## BaAg₂MgV₂O₈ [P3̄], F_O center
ML-DD-RSH-CAM results
remark: further charges may be stable
(+/0) defect level above the top of the valence band: 2.6 eV

## Ti₃Pt₅/InAs(001) Schottky contact
ML-DFT-r2SCAN results
interfacial energy γ: 0.9 J m-2

## In₂Te₅ [P2₁/c]
ML-r²SCAN+rVV10 results
κL (avg., isotopically pure, 300 K, r2SCAN-BTE): 1.3 W m-1 K-1

## SrCu₁₁(210) slab [I4₁/amd]
an ML model of the study of adsorption in HSE06+D4 (starting from r²SCAN's structures) results
HSE06-D4 adsorption energy of COOH: -1.7 eV

## Ta₄MoS₂(112) slab [I4/mmm]
ML-r²SCAN+rVV10 results
E_surf: 1.9 J m-2

## YSb(100)/tetragonal GeO₂(100) interface
ML-r²SCAN+rVV10 with HSE06 band edges results
remark: this method failed a lab check
electron barrier height: -0.1 eV

## BaGdSb [I4/mmm]
ML-r²SCAN+rVV10, quasi-harmonic to first order results
mean linear thermal expansion coefficient at 300 K from r2SCAN: 13 ×10⁻⁶ K⁻¹

## K3YThSc2Te8 [P1]
ML-r²SCAN+rVV10 results
CBM effective mass: 1.0 m_0

## CdZnTe₂(001) [zincblende (100)]/BaSn(100) (Fm3̄m) interface
ML-r²SCAN+rVV10 with HSE06 band edges results
ΔEv (CdZnTe₂ relative to BaSn): -0.8 eV

## amorphous Al65Si28Y7 oxide
ML-DFT-r2SCAN results
remark: a learned potential made the glass
per-atom formation energy: -3.1 eV atom⁻¹

## Ta in Ti at 900 K
ML-DFT-r2SCAN results
ΔG_seg (bulk → GB): -0.2 eV

## Y₂ThSiON₄ [Pmm2]
ML-HSE06, on the structure from r²SCANh results
high-frequency dielectric constant (HSE06): 5.8

## CaYSbTe [P4/mmm]
ML-r²SCAN+rVV10 results
ωp: 1.6 eV

## non-crystalline Si₀.₇₂Al₀.₂₁Sr₀.₀₇O₁.₀₂₉N₀.₅₃
ML-DFT-HSE06 results
remark: a learned potential made the glass
estimated band gap Eg including band-tail states: 4.6 eV

## Sr₂Ge [Pnma], Li_Sr center
ML-DFT-HSE06 results
remark: further charges may be stable
(0/-) defect level above the top of the valence band: 0.0 eV

## SrHg(100)/AlInAs₂(100) [zincblende (110)] interface
ML-r²SCAN+rVV10 with HSE06 band edges results
remark: this method failed a lab check
electron barrier height: 0.6 eV

## Mg₃V₂O₈ [R3̄m], Cu_V center, under the most favorable growth conditions for the defect
ML-r²SCAN with HSE06 band edges results
remark: further charges may be stable
formation energy with the Fermi level at midgap: 3.4 eV

## crystalline TaZrN2 on amorphous Al2O3 with 7 O/nm² between them
ML-DFT-r2SCAN results
remark: a learned potential made the glass
work of adhesion Wad for rigid separation: 4.1 J m-2

## Mg₁₂ZnSn₃ [P4/mmm]
ML-DFT-r2SCAN results
shear modulus: 24 GPa

## a-Ni₇₈P₂₂
ML-DFT-r2SCAN results
remark: a learned potential made the glass
energy of formation ΔEf: -0.3 eV atom⁻¹

## Ti₂MnV₂RhN₂ [Fdd2]
ML-DFT-r2SCAN results
formation energy from the elements: -1.1 eV atom⁻¹

## β-Al₂O₃–β-Ga₁.₅Al₀.₅O₃ heterointerface, coherently strained to (001)-oriented β-Al₀.₇₅In₀.₅Ga₀.₇₅O₃
an ML model of a dielectric-dependent hybrid + spin-orbit coupling results
remark: this method failed a lab check
ΔEv (β-Al₂O₃ relative to β-Al₀.₅Ga₁.₅O₃): -0.3 eV

## Bi2Ni2O5 [P21212]
ML-DFT-r2SCAN results
shear modulus: 38 GPa

## BaCoN₃ [C2/m]
ML-DFT-r2SCAN results
CBM effective mass: 4 m_0